Estimated by a model fitted to DFT

With ML-r²SCAN+rVV10, we obtain for I-42d CuBSe2(101) on Fm-3m ZrO2(110) a work per unit area to separate the interface into two free surfaces of 1.1 J m-2.

With ML-r²SCAN+rVV10, we obtain for the Ta2Si(112)/MoP2(111) interface a work per unit area to separate the interface into two free surfaces of 3.5 J m-2.

Calculations on the IrO2(101)/NdHg(111) interface with ML-r²SCAN+rVV10 yield a work per unit area to separate the interface into two free surfaces of 4.1 J m-2.

With ML-r²SCAN+rVV10, we obtain for the Cd(0001)/MgAl2C2(0001) interface (remark: this method failed a lab check: work of separation) a work per unit area to separate the interface into two free surfaces of 0.9 J m-2.

Calculations on scheelite-structured CaMoO4(001) covered by CuPd(110) with ML-r²SCAN+rVV10 (remark: this method failed a lab check: a work of adhesion's change between two substrates) yield a reversible work per unit area to separate the interface into two free surfaces of 0.7 J m-2.

With ML-r²SCAN+rVV10, we obtain for P6/mmm VB2(10-12) on Fd-3m ZnCr2O4(100) (remark: this method failed a lab check: work of separation) a work per unit area to separate the interface into two free surfaces of 3.7 J m-2.

Calculations on the SrCN2(01-12)/La2O2Se(0001) interface with ML-r²SCAN+rVV10 yield a work per unit area to separate the interface into two free surfaces of 0.8 J m-2.

With ML-r²SCAN+rVV10, we obtain for the Cu(100)/RbNdS2(10-11) interface (remark: this method failed a lab check: work of separation) a work per unit area to separate the interface into two free surfaces of 0.7 J m-2.

Calculations on I4/mmm In(001) on Cmcm TiSi2(010) with ML-r²SCAN+rVV10 yield a work per unit area to separate the interface into two free surfaces of 1.9 J m-2.

With ML-r²SCAN+rVV10, we obtain for rhenium trioxide-structured ReO3(110) covered by TiAl(101) (remark: this method has passed no lab check, and failed one on pairs that react) a reversible work per unit area to separate the interface into two free surfaces of 2.8 J m-2.

With ML-r²SCAN+rVV10, we obtain for the PtSn(10-11)/VB2(10-12) interface a work per unit area to separate the interface into two free surfaces of 3.1 J m-2.

Calculations on Fm-3m PbS(100) on P4/nmm AgLaOS(001) with ML-r²SCAN+rVV10 yield a work per unit area to separate the interface into two free surfaces of 1.1 J m-2.

Calculations on the Ba2Nb5O9(001)/AlGaAs2(001) [zincblende (100)] interface with ML-r²SCAN+rVV10 (remark: this method failed a lab check: work of separation) yield a work per unit area to separate the interface into two free surfaces of 1.3 J m-2.

Calculations on the β-W(111)/DyH2(111) interface with ML-r²SCAN+rVV10 yield a work per unit area to separate the interface into two free surfaces of 3.2 J m-2.

Calculations on the δ-NbN(100)/AgBr(100) interface with ML-r²SCAN+rVV10 (remark: this method failed a lab check: work of separation) yield a work per unit area to separate the interface into two free surfaces of 0.9 J m-2.

With ML-r²SCAN+rVV10, we obtain for the NiSi2(111)/HfSiO4(100) interface (remark: this method failed a lab check: work of separation) a work per unit area to separate the interface into two free surfaces of 0.9 J m-2.

Calculations on the YSi(001)/KPrTe2(0001) interface with ML-r²SCAN+rVV10 (remark: this method failed a lab check: work of separation) yield a work per unit area to separate the interface into two free surfaces of 0.3 J m-2.

Calculations on the Ta2Se3(10-1)/Nb2Se3(10-1) interface with ML-r²SCAN+rVV10 yield a work per unit area to separate the interface into two free surfaces of 0.7 J m-2.

With ML-r²SCAN+rVV10, we obtain for the TmMg(100)/Pt2Si3(10-10) interface a work per unit area to separate the interface into two free surfaces of 3.3 J m-2.

Calculations on the Ba2ZnAs2(010)/BaS3(100) interface with ML-r²SCAN+rVV10 yield a work per unit area to separate the interface into two free surfaces of 0.9 J m-2.

Calculations on the ZrOS(110)/ZnGeAs2(110) interface with ML-r²SCAN+rVV10 yield a work per unit area to separate the interface into two free surfaces of 1.1 J m-2.

Calculations on Pm-3m BaMoO3(100) on F-43m NiMnSb(100) with ML-r²SCAN+rVV10 yield a work per unit area to separate the interface into two free surfaces of 2.9 J m-2.

With ML-r²SCAN+rVV10, we obtain for the Ag(111)/PrOBr(001) interface (remark: this method failed a lab check: work of separation) a work per unit area to separate the interface into two free surfaces of 0.4 J m-2.

With ML-r²SCAN+rVV10, we obtain for the CuAlS2(110)/Li2Te(110) interface a work per unit area to separate the interface into two free surfaces of 0.5 J m-2.